Machine-learning estimates, not calculations

Task: estimate the ML-r2SCAN+rVV10 result for tetragonal CdAs2(110) with a cubic Rb2Se(111) overlayer.
Answer: work of separation 0.84 J/m²

Task: estimate the ML-r2SCAN+rVV10 result for orthorhombic TiSi(001) with a tetragonal Ta2Ni(101) overlayer.
Answer: work of separation 3.85 J/m²

Task: estimate the ML-r2SCAN+rVV10 result for α-Ti3SiC2(0001) with a cubic LaPd3(111) overlayer.
Answer: work of separation 3.8 J/m²

Task: estimate the ML-r2SCAN+rVV10 result for orthorhombic YGe3(010) with a monoclinic TiO(20-1) overlayer.
Answer: work of separation 2.38 J/m²

Q: What does ML-r2SCAN+rVV10 give for P63/mmc Co(10-10) on Pnma PtSi(100)?
A: The work of separation is 3.51 J/m².

Task: estimate the ML-r2SCAN+rVV10 result for R-3m Ti5Al2C3(0001) on P42/nmc HfO2(101) (remark: this method failed a lab check: work of separation).
Answer: work of separation 2.47 J/m²

Task: estimate the ML-r2SCAN+rVV10 result for I-43m Pd16S7(110) on Fm-3m SnF3(110) (remark: this method failed a lab check: work of separation).
Answer: work of separation 0.84 J/m²

Q: What does ML-r2SCAN+rVV10 give for TiAl(101) on C-ended W2C(110) (ζ-Fe2N structure) (remark: this method has passed no lab check, and failed one on pairs that react)?
A: The work of separation is 3.69 J/m².